| compound | space group | method | ε2 at 1.5 eV excluding the intraband (Drude) term |
|---|---|---|---|
| PdAl12 | Im-3, no. 204 | ML-r2SCAN | 54.7 |